Within ML-r2SCAN+rVV10, monoclinic ZrAgCsTe₃ in #11 is found to have a mean lattice thermal conductivity with one isotope of each element at 300 K by the Boltzmann equation in r2SCAN of 0.9 W/(m K).